Estimated by a model fitted to DFT

With estimated HSE06, we obtain for a nearest-neighbor pair of hafnium in place of one aluminum atom and substitutional boron on the aluminum sublattice in sapphire (Al2O3) (remark: shallow levels aren't counted) a -1/-2 thermodynamic level (from VBM) of 7.37 eV.